Machine-learning estimates, not calculations

| crystal | space group | case | theory | result |
|---|---|---|---|---|
| wurtzite aluminum nitride | - | Li on the Al site neighboring the Li interstitial (Li_{Al}–Li_{i}) | surrogate HSE06 | binding energy of the complex (positive = bound) for neutral defects 5.87 eV |
| m-hafnia | - | K on the Hf site neighboring the Ni interstitial (K_{Hf}–Ni_{i}) | ML-estimated HSE06 | binding energy of the complex (positive = bound) for (K_{Hf}–Ni_{i}) (q = 0) from K_{Hf} (q = -2) + Ni_{i} (q = +2) 2.29 eV |
| monoclinic zirconium dioxide | - | Sr on the Zr site neighboring the C interstitial (Sr_{Zr}–C_{i}) | surrogate HSE06 | binding energy of the complex (positive = bound) for Fermi level in the middle of the gap 2.21 eV |
| CuAu-I ordered InGaAs2 | P-4m2 | Cd on In's site next to Li on In's site, an ordered alloy | estimated HSE06 | binding energy of the complex (positive = bound) for (Cd_{In}–Li_{In}) (q = -1) from Cd_{In} (q = -1) + Li_{In} (q = 0) 0.1 eV |
| wurtzite gallium(III) nitride | - | Hf on the Ga site neighboring the Cl interstitial (Hf_{Ga}–Cl_{i}) | estimated HSE06 | binding energy of the complex (positive = bound) for (Hf_{Ga}–Cl_{i}) (q = +2) from Hf_{Ga} (q = +1) + Cl_{i} (q = +1) -0.13 eV |
| cubic diamond (carbon) | - | Mg on a lattice site neighboring Pd on a lattice site (Mg_{C}–Pd_{C}) | ML-estimated HSE06 | binding energy of the complex (positive = bound) for (Mg_{C}–Pd_{C}) (q = 0) from Mg_{C} (q = 0) + Pd_{C} (q = 0) 6.47 eV |
| zinc-blende gallium(III) arsenide | F-43m | S on the As site neighboring the vanadium interstitial | surrogate HSE06 | binding energy of the complex (positive = bound) for neutral defects 0.45 eV |
| alpha-beryllia | - | F on the O site neighboring Ta on the Be site (F_{O}–Ta_{Be}) | ML-HSE06 | binding energy of the complex (positive = bound) for (F_{O}–Ta_{Be}) (q = 0) from F_{O} (q = +1) + Ta_{Be} (q = -1) 2.48 eV |
| alpha-aluminum oxide | R-3c | Fe on the Al site neighboring Y on the Al site (Fe_{Al}–Y_{Al}) | estimated HSE06 | binding energy of the complex (positive = bound) for neutral defects 0.17 eV |
| zinc-blende ZnS | - | N on the S site neighboring Te on the S site (N_{S}–Te_{S}) | surrogate HSE06 | binding energy of the complex (positive = bound) for (N_{S}–Te_{S}) (q = +1) from N_{S} (q = 0) + Te_{S} (q = +1) 1.26 eV |
| β-gallium(III) oxide | C2/m | Cu on the Ga site neighboring S on the O site (Cu_{Ga}–S_{O}) | surrogate HSE06 | binding energy of the complex (positive = bound) for (Cu_{Ga}–S_{O}) (q = +5) from Cu_{Ga} (q = +1) + S_{O} (q = +4) 3.36 eV |
| zinc-blende SiGe | F-43m | K on Ge's site next to Sb on Si's site, an ordered alloy | estimated HSE06 | binding energy of the complex (positive = bound) for (K_{Ge}–Sb_{Si}) (q = +2) from K_{Ge} (q = +1) + Sb_{Si} (q = +1) 0.24 eV |
| α-SnO | P4/nmm | Cl on O's site next to Si on Sn's site | ML-HSE06 | binding energy of the complex (positive = bound) for neutral defects 0.14 eV |
| silicon-I | - | P on a lattice site neighboring the vanadium interstitial | estimated HSE06 | binding energy of the complex (positive = bound) for (P_{Si}–vanadium_{i}) (q = 0) from P_{Si} (q = +1) + vanadium_{i} (q = 0) + e⁻ 0.51 eV |
| zincite (zinc(II) oxide) | - | F on the O site neighboring the Li interstitial (F_{O}–Li_{i}) | estimated HSE06 | binding energy of the complex (positive = bound) for (F_{O}–Li_{i}) (q = +2) from F_{O} (q = +1) + Li_{i} (q = +1) -0.54 eV |
| Si2N2O | Cmc21 | Li on Si's site next to interstitial Ni | surrogate HSE06 | binding energy of the complex (positive = bound) for (Li_{Si}–Ni_{i}) (q = 0) from Li_{Si} (q = -1) + Ni_{i} (q = +1) 2.89 eV |
| calcium fluoride (CaF2) | Fm-3m | Ca vacancy defect neighboring the Mn interstitial (Vac_{Ca}–Mn_{i}) | surrogate HSE06 | binding energy of the complex (positive = bound) for (Vac_{Ca}–Mn_{i}) (q = -2) from Vac_{Ca} (q = -2) + Mn_{i} (q = 0) 0.6 eV |
| anatase titania | - | B on the Ti site neighboring Ga on the O site (B_{Ti}–Ga_{O}) | ML-predicted HSE06 | binding energy of the complex (positive = bound) for (B_{Ti}–Ga_{O}) (q = 0) from B_{Ti} (q = -1) + Ga_{O} (q = +1) 1.83 eV |
| 4H-silicon carbide | - | Al on the C site neighboring vanadium on the Si site | surrogate HSE06 | binding energy of the complex (positive = bound) for Fermi level in the middle of the gap 1.21 eV |
| α-quartz silicon dioxide | - | K on the Si site neighboring Li on the Si site (K_{Si}–Li_{Si}) | surrogate HSE06 | binding energy of the complex (positive = bound) for Fermi level at the valence band maximum 1.8 eV |
| ordered Hf0.5Zr0.5O2 | Pc | Ge on the Hf site neighboring La on the Hf site (Ge_{Hf}–La_{Hf}), ordered alloy | surrogate HSE06 | binding energy of the complex (positive = bound) for (Ge_{Hf}–La_{Hf}) (q = 0) from Ge_{Hf} (q = 0) + La_{Hf} (q = 0) 0.67 eV |
| β-Si3N4 | P63/m | Al on Si's site next to interstitial C | surrogate HSE06 | binding energy of the complex (positive = bound) for (Al_{Si}–C_{i}) (q = -2) from Al_{Si} (q = -1) + C_{i} (q = -1) -0.35 eV |
| hexagonal boron nitride | - | As on the N site neighboring Zr on the B site (As_{N}–Zr_{B}) | ML-predicted HSE06 | binding energy of the complex (positive = bound) for (As_{N}–Zr_{B}) (q = -1) from As_{N} (q = 0) + Zr_{B} (q = -1) 1.19 eV |
| rutile germania | - | Fe on the Ge site neighboring Ta on the Ge site (Fe_{Ge}–Ta_{Ge}) | ML-HSE06 | binding energy of the complex (positive = bound) for neutral defects 3.05 eV |
| cubic Sc2O3 | Ia-3 | Ca on Sc's site next to interstitial N | estimated HSE06 | binding energy of the complex (positive = bound) for Fermi level in the middle of the gap 0.2 eV |
| rutile SnO2 | P42/mnm | S on O's site next to interstitial H | ML-HSE06 | binding energy of the complex (positive = bound) for Fermi level at the valence band maximum -1.47 eV |
| diamond-cubic germanium | - | Si on a lattice site neighboring Te on a lattice site (Si_{Ge}–Te_{Ge}) | estimated HSE06 | binding energy of the complex (positive = bound) for Fermi level in the middle of the gap -0.08 eV |
| rhombohedral perovskite LAO | - | Ca on the La site neighboring Cu on the Al site (Ca_{La}–Cu_{Al}) | ML-HSE06 | binding energy of the complex (positive = bound) for (Ca_{La}–Cu_{Al}) (q = 0) from Ca_{La} (q = -1) + Cu_{Al} (q = +1) 0.36 eV |
| zinc-blende gallium antimonide | F-43m | In on the Ga site neighboring P on the Sb site (In_{Ga}–P_{Sb}) | surrogate HSE06 | binding energy of the complex (positive = bound) for (In_{Ga}–P_{Sb}) (q = 0) from In_{Ga} (q = 0) + P_{Sb} (q = 0) 0.14 eV |
| zircon-type hafnium orthosilicate | - | Al on the Si site neighboring As on the Hf site (Al_{Si}–As_{Hf}) | ML-HSE06 | binding energy of the complex (positive = bound) for (Al_{Si}–As_{Hf}) (q = -4) from Al_{Si} (q = -1) + As_{Hf} (q = -3) -0.82 eV |
| ceria (CeO2) | Fm-3m | Lu on Ce's site next to interstitial Na | estimated HSE06 | binding energy of the complex (positive = bound) for (Lu_{Ce}–Na_{i}) (q = +1) from Lu_{Ce} (q = 0) + Na_{i} (q = +1) 0.4 eV |
| 2H-tungsten diselenide | - | Re on the W site neighboring Te on the Se site (Re_{W}–Te_{Se}) | ML-HSE06 | binding energy of the complex (positive = bound) for (Re_{W}–Te_{Se}) (q = -1) from Re_{W} (q = -1) + Te_{Se} (q = 0) -0.04 eV |